ML-DFT (r2SCAN) gives calcium ferrite-type strontium scandate (at 300 K) a median vg of heat-carrying phonons of 3.84 km/s.

ML-r²SCAN shifted to the HSE06 gap predicts that orthorhombic Ca10VN8 [Amm2] has a double refraction for 589 nm light of 0.30.

ML-HSE06+SOC predicts that the Zn0.8125Mg0.1875Se0.4375Te0.5625/In0.3125Ga0.6875Sb heterojunction, (110) orientation, at the in-plane lattice constant of InSb has an estimated bandgap of In0.3125Ga0.6875Sb of 0.116 eV.

ML-r²SCAN+SOC gives monoclinic KAc3O5 [P2_1/c] a spin splitting ΔCB of 0.0 meV.